## GaIn3Y3 (space group C2/m)
ML-r2SCAN results
Drude plasma frequency: 2.47 eV

## AgPd6Ta (space group P4/mmm)
ML-r2SCAN results
Drude plasma frequency: 4.13 eV

## Au3Pt4Sc3 (space group P-1)
ML-r2SCAN+rVV10 results
Drude plasma frequency: 3.42 eV

## PdVTi2 (space group P4/mmm)
ML-r2SCAN results
Drude plasma frequency: 3.18 eV

## RuNb2Ta2 (space group I4/mmm)
ML-r2SCAN results
Drude plasma frequency: 5.46 eV

## Re2Ca (space group P63/mmc)
ML-r2SCAN results
Drude plasma frequency: 4.21 eV

## Zn3In16 (space group R-3m)
ML-r2SCAN+rVV10 results
Drude plasma frequency: 7.55 eV

## Fe2Ga5ZnMn4Zr4 (space group P-3m1)
ML-r2SCAN results
Drude plasma frequency: 2.08 eV

## Os2SmB2 (space group Fddd)
ML-r2SCAN results
Drude plasma frequency: 2.85 eV

## Ga2PtLa2 (space group C2/m)
ML-r2SCAN results
Drude plasma frequency: 2.54 eV

## Co2LaAs2 (space group P4/nmm)
ML-r2SCAN results
Drude plasma frequency: 3.35 eV

## Ca2Mg6Zn2CuSn4 (space group C2/m)
ML-r2SCAN results
Drude plasma frequency: 3.24 eV